These calculated values have been blurred a little, so none is exact

approximate HSE06 gives an As atom occupying a Si site next to S on the O site in α-quartz SiO2 a binding energy (positive if they attract) (As_Si(+1) + S_O(0) → As_Si–S_O(+1)) of 1.22 eV.
approximate HSE06 gives B on C's site next to Mg on Si's site in 4H-SiC (remark: B_C–Mg_Si can rearrange into a lower defect) a binding energy (positive if they attract) (B_C(-1) + Mg_Si(-1) → B_C–Mg_Si(-2)) of 0.46 eV.